These calculated values have been blurred a little, so none is exact

When the Ta_{Hf}–Y_{Hf} center in ferroelectric orthorhombic hafnium oxide is calculated with approximate hybrid DFT (HSE06) (remark: some electrons of Ta_Hf–Y_Hf(-3) may be the host's own), the Ec − ε(−1/−3) is 0.73 eV.

When the P_{Si}–Hᵢ center in 3C-silicon carbide (space group F4̄3m) is calculated with approximate hybrid DFT (HSE06), the Ec − ε(+2/0) is 0.47 eV.

When the Sn_{Ga}–V_{In} center in IGZO (space group P2/m) (ordered mixed crystal) is calculated with approximate hybrid DFT (HSE06) (remark: Sn_Ga–v_In(+2) can rearrange into a lower defect; the host may rearrange around Sn_Ga–v_In(+2); a lower state of Sn_Ga–v_In(+2) may be missing; the host may rearrange around Sn_Ga–v_In(+1); Sn_Ga–v_In can rearrange into a lower defect), the Ec − ε(+2/+1) is 2.51 eV.